The following values are all machine-learning estimates of the named functional's results, rather than calculations or measurements. Some random noise has been added.

The entry for an interstitial Na atom bound to a vacant site bordered by two N in substitutional positions in Ge records the ML-predicted HSE06 incremental binding energy (separate cluster and interstitial minus the combined complex, all neutral) as 3.28 eV.
Entry for one Cl atom in place of a host Si atom adjacent to substitutional Mn in silicon: ML-predicted HSE06 pair binding energy (energy of the isolated neutral defects minus that of the neutral pair) = about 2.27 eV.
The stepwise interstitial binding energy obtained with ML-predicted HSE06 for a single Na interstitial held at a monovacancy with one N substituted in its first shell in germanium (remark: all defects neutral) is 2.6 eV.
Entry for the first-neighbour pair formed by a single As atom replacing Ge and vanadium substituting for Ge in SiGe, ordered as zinc blende (the real alloy is random): ML-predicted HSE06 pair binding energy (neutral charge states, negative if unbound) = about 1.0 eV.
The entry for the nearest-neighbour configuration of the Co interstitial and Cl substituting for Ge in Ge (remark: all defects neutral) records the ML-predicted HSE06 defect-defect binding energy as 1.6 eV.
With the ML-predicted HSE06 functional, the association energy (energy released on pairing, with all species neutral) for the 1NN complex of the Y_Ge substitutional defect with the Zn_Si substitutional defect in SiGe (F-43m) works out to about 1.6 eV.
Property: neutral-pair binding energy; system: an extra Co atom between lattice sites directly beside the Cu_Ge substitutional defect in Ge (Fd-3m); ML-predicted HSE06 value: about 1.3 eV.
With ML-predicted HSE06, the pair binding energy (neutral charge states, negative if unbound) for the Hf-on-Si substitution immediately neighbouring the Pd_i defect in silicon is 1.1 eV.
Here the incremental interstitial binding energy for the complex formed when an extra O atom between lattice sites joins a vacant site bordered by four Al in substitutional positions in germanium (remark: all defects neutral) is given by ML-predicted HSE06 as about 4.4 eV.
Using ML-predicted HSE06, we find that the trap binding energy (last interstitial only, all species neutral, positive if trapped) for an extra F atom between lattice sites bound to a vacancy decorated with three Be on adjacent substitutional sites in silicon is 3.4 eV.
